Surrogate-model predictions

Crystal  Theory  Remark  Work of separation [J/m2]
Co2MnGe(110)/NiGe(101)  surrogate r²SCAN+rVV10  -  3.25
Pd2Si(0001)/Nb(100)  surrogate r²SCAN+rVV10  -  4.28
CrB(111)/Sc5Ge3(10-10)  surrogate r²SCAN+rVV10  -  3.54
Sc-terminated ScB2(0001) (aluminium diboride structure) with a Li(110) overlayer  surrogate r²SCAN+rVV10  this method has passed no lab check, and failed one on pairs that react  1.61
NiGe(001)/Cu3Ge(001)  surrogate r²SCAN+rVV10  -  2.29
ZrMo2(110)/PdCu3(110)  surrogate r²SCAN+rVV10  -  4.47
MgAu(110)/ScAs(100)  surrogate r²SCAN+rVV10  -  1.15
TaN(10-11) [P-6m2]/WC(10-10)  surrogate r²SCAN+rVV10  -  5.33
tetragonal MoO2(101)/InGaN2(010) [wurtzite (10-10)]  surrogate r²SCAN+rVV10  this method failed a lab check: work of separation  1.42
MoSi2(110)/TiC(100)  surrogate r²SCAN+rVV10  -  2.66
PdSb2(110)/CuInS2(110)  surrogate r²SCAN+rVV10  this method failed a lab check: work of separation  0.98
P6222 TaGe2(0001) on P6/mmm NbAu2(11-20)  surrogate r²SCAN+rVV10  -  3.47
PtGe2(110)/YbSi2(11-21)  surrogate r²SCAN+rVV10  -  1.65
Pm-3m YPd3(110) on Fm-3m LaS(100)  surrogate r²SCAN+rVV10  -  2.28
Th(111)/CuAl2(110)  surrogate r²SCAN+rVV10  -  2.61
Cu2MgSiSe4(010)/trigonal La2O3(0001)  surrogate r²SCAN+rVV10  -  0.73
Immm V3B4(001) on Pm-3n V3Sb(110)  surrogate r²SCAN+rVV10  -  5.97
VB(010)/InS(010)  surrogate r²SCAN+rVV10  this method failed a lab check: work of separation  3.05
Er2O2Se(0001)/Cs2HgO2(101)  surrogate r²SCAN+rVV10  -  0.22
FePt(101)/Mg3Sb2(01-11)  surrogate r²SCAN+rVV10  this method failed a lab check: work of separation  1.74
Pm-3m TiTc(100) on P21/m HfSe3(10-1)  surrogate r²SCAN+rVV10  this method failed a lab check: work of separation  3.04
LaSn3(110)/Cu(111)  surrogate r²SCAN+rVV10  -  1.95
R-3m Ba2NF(01-12) on Fddd RuGa2(001)  surrogate r²SCAN+rVV10  -  0.78
Os(0001) on BN(110) (zinc blende structure)  surrogate r²SCAN+rVV10  this method failed its lab check  2.35
Fm-3m CdO(100) on P4mm BaTiO3(110)  surrogate r²SCAN+rVV10  -  1.12
P4/mmm MnPd(101) on Cmc21 ZrGeTe4(010)  surrogate r²SCAN+rVV10  this method failed a lab check: work of separation  1.31
Nb2C(100)/GdNbO4(110)  surrogate r²SCAN+rVV10  this method failed a lab check: work of separation  2.03
Cs2S(100)/Na4OI2(001)  surrogate r²SCAN+rVV10  -  0.15
V3B4(112)/Mo2C(101)  surrogate r²SCAN+rVV10  -  4.5
Pm-3m MgPd(111) on Pm-3m MgAu(100)  surrogate r²SCAN+rVV10  -  2.53
Mo3Te4(01-12)/LaPb3(100)  surrogate r²SCAN+rVV10  -  1.01
Zr-terminated SrZrO3(101) (orthorhombic perovskite structure) with an Ir(111) overlayer  surrogate r²SCAN+rVV10  this method failed a lab check: a work of adhesion's change between two substrates  1.48